Surrogate-model predictions

Al₃Sc(111) on a V-terminated 211 MAX-structured V₂AlC(0001) substrate
functional: ML-estimated r2SCAN+rVV10
remark: this method has passed no lab check, and failed one on pairs that react
interfacial cleavage energy: 3.92 J/m²

Fm-3m TiN(100) on P4/nmm AgLaOS(102)
functional: ML-estimated r2SCAN+rVV10
remark: this method failed a lab check: work of separation
work of separation (WoS): 1.22 J/m²